Surrogate-model predictions for known or invented materials (not simulated directly)

[ML-DFT-r2SCAN] La2Mg4ScCu (Amm2): plasmonic quality −ε1/ε2 at 633 nm = 0.50
[ML-r²SCAN+rVV10] cubic KHgF3(110) on top of bixbyite Ho2O3(110): interface dipole = 1.17 eV
[ML-DFT-r2SCAN] Ti3In2Bi (P4/mmm): hydrostatic bulk modulus = 88 GPa
[ML-DFT-r2SCAN] Ni6SnGe (P-6m2): log moment slope with log volume = 5.90
[ML-r²SCAN+rVV10] ZrTeMoSe2S3 (C2): vibrational free energy (100 K) = 33.0 meV/atom
[ML-r²SCAN+rVV10] CaCu3Pt6Se6 (F-43m): universal anisotropy index = 0.40
[ML-DFT-r2SCAN] CrCo2B2 (I4/mmm): mean interband ε2 from 800 to 2500 nm = 42.3
[ML-r²SCAN+U] Sn4Te3MoO16 (Cc): transverse sound speed = 2.73 km/s